Machine-learning estimates, not calculations

Crystal; Space group; System; Functional; E_bind ((Nb_Hf–W_Hf)^2+ formed from Nb_Hf^+ + W_Hf^+, positive if bound) [eV]
HfO2; Pca21; Nb on Hf's site next to W on Hf's site; estimated HSE06; 0.07